Surrogate-model predictions

[surrogate HSE06] 3C-SiC, Sn_C bound to a nearest-neighbour C vacancy, q = 0: rate-limiting migration barrier = 6.38 eV
[surrogate HSE06] monoclinic ZrO2 in P21/c, Sr on Zr's site next to a vacancy of Zr: binding energy at E_F = mid-gap = -0.47 eV
[surrogate HSE06] rhombohedral LaAlO3, K_Al-Mg_La pair (remark: shallow levels aren't counted): -2/-3 level relative to the VBM = 1.92 eV
[estimated r2SCAN] zinc-blende AlAs, Zn_int [0]: rate-limiting migration barrier = 0.87 eV
[surrogate r2SCAN] LiTaO3 in R3c, I migration by the interstitial mechanism, rhombohedral, charge -1: hopping barrier for long-range diffusion = 1.14 eV
[ML-estimated HSE06] fluorite CaF2, Ti in place of one Ca atom next to substitutional Zn on the Ca sublattice: energy released by the reaction Ti_Ca(0) + Zn_Ca(-1) → Ti_Ca–Zn_Ca(-1) = 0.64 eV
[ML-estimated HSE06] bulk hexagonal BN, single W atom replacing B in the first coordination shell of one Mn atom in an interstitial position (remark: shallow levels aren't counted): -1/-2 thermodynamic level (from VBM) = 5.54 eV
[surrogate HSE06] diamond cubic Si in Fd-3m, Li_i defect and Fe at an interstitial site side by side: pair binding energy at total charge +1 = 0.17 eV
[estimated HSE06] zinc-blende GaSb, first-neighbour pair formed by an extra H atom between lattice sites and the O_Sb substitutional defect (remark: shallow levels aren't counted): location of ε(+2/0) above the valence band edge = 0.06 eV
[ML-predicted HSE06] wurtzite GaN, Mn at an interstitial site and one H atom in an interstitial position side by side: neutral complex dissociation energy = 1.34 eV
[ML-estimated r2SCAN] HfO2 in Pca21, -1 state of the N_O-V_O pair, polar orthorhombic: migration barrier = 2.73 eV
[ML-estimated HSE06] zinc-blende SiGe in F-43m, 1NN complex of substitutional Se on the Ge site with one Cr atom in place of a host Si atom, an ordered alloy: charge-conserving binding energy for Cr_Si(0) + Se_Ge(+2) → Cr_Si–Se_Ge(+2) = 0.71 eV